Compound  Symmetry  Functional  Remark  Result
Dy2Mo3O12  C2/c  ML-r2SCAN  -  vibrational free energy at 50 K 71.1 meV atom⁻¹
Fe3MoO7  Amm2  ML-r2SCAN and HSE06  -  electronic polarizability 19.1 Å³ per formula unit
amorphous Nb72Ta17Cu11 oxide  -  ML-r2SCAN+rVV10  a learned potential made the glass  mean bond length 1.978 Å
Sb(0001) on CaWO4(001) (scheelite structure)  -  ML-r2SCAN+rVV10  this method failed a lab check  min(W_sep, 2γ_metal) 0.265 J m⁻²
CoRh3Al4  P4/mmm  ML-r2SCAN  -  abs((N_↑ − N_↓)/(N_↑ + N_↓)) at E_F 1.9 %
Cs2GeBr6  Fm-3m  ML-r2SCAN+rVV10 and r2SCAN  -  conduction-band polaron binding energy 30 meV
Sr6Zn5In  Cmmm  ML-r2SCAN  -  second-order elastic constant C66 11.3 GPa
FeIn2Te4  I-4  ML-r2SCAN+rVV10  -  vibrational free energy at 50 K 19.2 meV atom⁻¹